KScTeS (R3m) was studied in ML-r2SCAN+rVV10, where its electron effective mass equals 0.71 m_e.
amorphous SiO₂/HfO₂ with a dipole layer of Te oxide was studied in ML-r2SCAN (remark: a learned potential made the glass; this method failed a lab check; the HfO2 is largely crystalline), where its threshold shift equals -0.913 V.
Within ML-r2SCAN, Al and V on each other's sites in V2Al (I4/mmm) (charge: 0) is found to have an energy to exchange two nearby atoms of 0.75 eV.
Within ML-r2SCAN+rVV10, a trigonal MgCl₂(0001)/rhombohedral Ba₃W₂O₉(11-20) stack (remark: this method failed a lab check) is found to have a work of separation of 0.19 J/m².